Surrogate-model predictions

## rhombohedral GeTe(112̄0) with a FeB-type ZrGe(010) overlayer
ML-predicted r²SCAN+rVV10 results
remark: this method failed a lab check: work of separation
work of separation (WoS): 1.69 J/m^2